Estimated by a model fitted to DFT

formula & symmetry & case & functional & complex binding energy for (F_O–In_Hf)²⁻ from F_O⁻ + In_Hf⁻ (energy cost of separating the pair) [eV] \\
\hline
o-hafnium oxide & #29 & F_O-In_Hf pair & estimated hybrid DFT (HSE06) & 0.71 \\